Estimated by a model fitted to DFT

crystal  space group  system  method  result
3C-SiC  F-43m  single Au atom replacing Si with Zr at a site normally held by C as its nearest neighbour  ML-estimated HSE06  equilibrium binding energy at the conduction band's bottom 1.88 eV
Hf0.5Zr0.5O2 in hafnia's polar orthorhombic form, with Hf and Zr in alternate (001) planes  -  P on the O site next to Y substituting for Zr  estimated HSE06  Fermi-level-dependent binding energy at the conduction band's bottom -0.25 eV
HfO2  Pca21  complex of tungsten replacing a hafnium atom and a copper interstitial  surrogate HSE06  binding energy with the Fermi level at the conduction band's bottom -0.01 eV
hexagonal GaN  -  Hf on Ga's site next to Zn on Ga's site  estimated HSE06  binding energy when E_F lies at mid-gap 0.57 eV
α-Al2O3  R-3c  B at a site normally held by Al adjacent to a single Li atom replacing Al  ML-predicted HSE06  fixed-charge binding energy for B_Al(+1) + Li_Al(+1) → B_Al–Li_Al(+2) 0.76 eV
wurtzite AlN  -  substitutional Ba on the Al site in the first coordination shell of Fe occupying one Al site  ML-HSE06  binding energy (positive if they attract) (between neutral defects) 0.54 eV
α-quartz SiO2  -  nearest-neighbor pair of an Y_Si substitution and a S_O substitution  estimated HSE06  binding energy (positive if they attract) (Fermi level at the valence band's top) 4.36 eV
monoclinic ZrO2  P21/c  Re on Zr's site next to interstitial C  ML-estimated HSE06  neutral binding energy 1.81 eV
Si-I  -  C_Si-Co_i complex  ML-estimated HSE06  binding energy of the +1 complex -0.11 eV